Calculated results with some random noise added

{"formula": "monoclinic HfO2", "case": "substitutional Nb on the Hf site with Y at a site normally held by Hf as its nearest neighbour", "xc": "approximate HSE06", "pair binding energy (Nb_Hf(-1) + Y_Hf(-1) → Nb_Hf–Y_Hf(-2)) [eV]": -0.2}